Estimates for ideal, clean interfaces

CuAu-I-type MnPt(110)/rhombohedral CsICl₂(011̄2) was studied in ML-predicted r2SCAN+rVV10 (remark: this method failed a lab check: work of separation), where its work of separation equals 1.36 J/m².
Within ML-predicted r2SCAN+rVV10, hexagonal Hf(0001)/body-centered cubic Li(111) is found to have a work of separation of 1.77 J/m².
Fm-3m NbN(100) on Immm K2PtS2(001) was studied in ML-predicted r2SCAN+rVV10 (remark: this method failed a lab check: work of separation), where its work of separation equals 0.33 J/m².
Within ML-predicted r2SCAN+rVV10, hexagonal AuSn(101̄1)/body-centered cubic Mo(111) is found to have a work of separation of 3.15 J/m².
orthorhombic InS(010)/high-temperature BaGeO₃(001) was studied in ML-predicted r2SCAN+rVV10, where its work of separation equals 0.73 J/m².
Within ML-predicted r2SCAN+rVV10, orthorhombic TcP₃(100)/4H SiC(0001)B is found to have a work of separation of 3.63 J/m².
Within ML-predicted r2SCAN+rVV10, NiAs-type RhTe(101̄0)/cubic Rb₂Se(110) (remark: this method failed a lab check: work of separation) is found to have a work of separation of 0.55 J/m².
Within ML-predicted r2SCAN+rVV10, a film of Cu(111) on CrB-type YSi(010) (remark: this method has passed no lab check, and failed one on pairs that react) is found to have a work of separation of 2.33 J/m².
Within ML-predicted r2SCAN+rVV10, a film of Ag(111) on wurtzite-type GaN(101̄0) (remark: this method failed its lab check) is found to have a work of separation of 1.4 J/m².
Within ML-predicted r2SCAN+rVV10, half-Heusler YNiSb(100)/tetragonal MgF₂(110) is found to have a work of separation of 0.76 J/m².
Within ML-predicted r2SCAN+rVV10, P63/mmc Zr(10-11) on R-3m PtCoO2(11-20) is found to have a work of separation of 4.98 J/m².
cubic ScPdSb(100)/cubic SrS(100) was studied in ML-predicted r2SCAN+rVV10, where its work of separation equals 1.2 J/m².